Estimated by a model fitted to DFT

cubic GaP, O on P's site next to Ti on Ga's site | surrogate HSE06 | binding energy evaluated at the conduction band's bottom: 0.45 eV
bulk hexagonal BN, complex of gallium in place of one boron atom and a Sr_B substitution | ML-HSE06 | complex binding energy, Ga_B(0) + Sr_B(-1) → Ga_B–Sr_B(-1): 0.38 eV
β-Si3N4 (P63/m), one Ti atom in place of a host Si atom adjacent to Be occupying one Si site | ML-estimated HSE06 | binding energy (attraction positive) for Be_Si(0) + Ti_Si(0) → Be_Si–Ti_Si(0): 0.4 eV
diamond cubic Si (Fd-3m), nearest-neighbour pair of the C_i defect and interstitial Cr | ML-predicted HSE06 (remark: shallow levels aren't counted) | ε(+1/0) referenced to the valence band edge: 0.25 eV
4H-SiC, complex of a Cr_Si substitution and In substituting for C | ML-HSE06 | binding energy (Fermi level at the valence band's top): 0.85 eV
alpha-quartz SiO2 (P3221), Ga on the Si site next to substitutional Sn on the Si sublattice | ML-estimated HSE06 | binding energy (positive if they attract) (Ga_Si(0) + Sn_Si(0) → Ga_Si–Sn_Si(0)): 0.15 eV
zircon-type ZrSiO4, complex formed by a Zn substitutional on Zr and a vanadium interstitial defect | ML-estimated DFT-HSE06 | binding energy of the complex ((Zn_Zr-vanadium_i)^• from Zn_Zr′′ + vanadium_i^•••, energy cost of separating the pair): 3.55 eV
c-In2O3, nearest-neighbour pair of one Sc atom in place of a host In atom and interstitial K | ML-HSE06 | binding energy (positive if they attract) (Sc_In(0) + K_i(+1) → Sc_In–K_i(+1)): 0.16 eV
β-Ga2O3 (C2/m), rhenium on the gallium site beside phosphorus replacing an oxygen atom | ML-HSE06 | binding energy (positive if they attract) (P_O(-1) + Re_Ga(+1) → P_O–Re_Ga(0)): 0.87 eV
C (Fd-3m), one Li atom in an interstitial position next to a single Bi atom replacing C | estimated HSE06 (remark: shallow levels aren't counted) | +1/0 level relative to the VBM: 2.37 eV
monoclinic HfO2, C_O substitutional defect directly beside one P atom in place of a host Hf atom | surrogate HSE06 | reaction energy gain for C_O(-2) + P_Hf(+1) → C_O–P_Hf(-1): 2.57 eV
crystalline InGaZnO4, with Ga and Zn ordered in rows, first-neighbour pair formed by one Ga atom in an interstitial position and a single Zr atom replacing Zn | ML-predicted HSE06 | charge-neutral pair binding energy: -0.05 eV
rock-salt MgO, Na_i in charge state +1 | ML-r2SCAN | hopping barrier for long-range diffusion: 1.29 eV
BeO, Hf_i, q = +4, wurtzite | ML-estimated r2SCAN | migration barrier: 2.6 eV
tetragonal SrTiO3 (I4/mcm), indium atom occupying a strontium site next to a nitrogen atom occupying an oxygen site | ML-HSE06 | neutral-state association energy: 2.08 eV
SnO (P4/nmm), Ta migration by the interstitial mechanism, tetragonal, charge +1 | ML-estimated r2SCAN | hopping barrier for long-range diffusion: 1.16 eV
Hf0.5Zr0.5O2 in hafnia's polar orthorhombic form, with Hf and Zr in alternate (001) planes, germanium on the zirconium site next to a manganese atom occupying a hafnium site | ML-HSE06 (remark: shallow levels aren't counted) | energy of the -2/-4 transition above the valence band top: 4.45 eV
rutile SnO2 (P42/mnm), F occupying one O site in the first coordination shell of Ca at a site normally held by Sn | ML-estimated HSE06 (remark: shallow levels aren't counted) | position of the 0/-1 level above the VBM: 0.91 eV
zinc-blende GaSb, V_Ga defect with substitutional Fe on the Ga site as its nearest neighbour | estimated HSE06 (remark: shallow levels aren't counted) | -2/-3 level relative to the VBM: 0.49 eV
monoclinic ZrO2, Al-on-Zr substitution in the first coordination shell of the Co interstitial | surrogate HSE06 | binding energy associated with Al_Zr(-1) + Co_i(+1) → Al_Zr–Co_i(0): 0.86 eV
zinc-blende ZnTe, single Ta atom replacing Zn and an extra H atom between lattice sites side by side | ML-estimated HSE06 | binding energy of the complex formed via Ta_Zn(0) + H_i(-1) → Ta_Zn–H_i(-1): 0.34 eV
α-Al2O3, Ag at an Al site next to a Cu interstitial | ML-HSE06 | binding energy (positive if they attract) (Ag_Al(-2) + Cu_i(-1) → Ag_Al–Cu_i(-3)): 0.12 eV
zinc-blende AlAs, Al monovacancy immediately neighbouring a single F interstitial | ML-estimated HSE06 | energy released by the reaction v_Al(-1) + F_i(-1) → v_Al–F_i(-2): 0.74 eV
wurtzite GaN (P63mc), Ag_Ga-O_N complex | ML-predicted HSE06 | binding energy associated with Ag_Ga(-2) + O_N(+1) → Ag_Ga–O_N(-1): 1.64 eV
zinc-blende CdTe, substitutional Mn on the Cd site paired with the C_Te substitutional defect at nearest-neighbour distance | estimated HSE06 | binding energy (positive if they attract) (Fermi level at the valence band's top): 0.42 eV
quartz-type GeO2, F_O-Ni_i complex | surrogate HSE06 | energy released by the reaction F_O(+1) + Ni_i(+1) → F_O–Ni_i(+2): -0.75 eV
MoS2, I atom at an interstitial site with charge -1, bulk 2H | ML-predicted r2SCAN | migration enthalpy: 1.07 eV
orthorhombic Si2N2O, In atom at an interstitial site, q = +3 | ML-predicted HSE06 | long-range migration barrier: 0.95 eV
hexagonal La2O3, nitrogen substituting for oxygen next to nitrogen in place of one oxygen atom | ML-HSE06 (remark: shallow levels aren't counted) | ε(+1/-2) − E_V: 2.76 eV
BAs (F-43m), Ca migration by the vacancy mechanism, zinc-blende, on B's site, paired with a vacancy of B, charge -4 | ML-estimated r2SCAN | long-range migration barrier: 3.77 eV
ceria (CeO2), Zn on Ce's site next to a vacancy of Ce | ML-predicted HSE06 | binding energy of the -2 complex: 0.87 eV
SiGe, ordered as zinc blende (the real alloy is random), first-neighbour pair formed by one As atom in place of a host Si atom and substitutional As on the Ge site | ML-estimated HSE06 (remark: shallow levels aren't counted) | +1/0 level relative to the VBM: 0.66 eV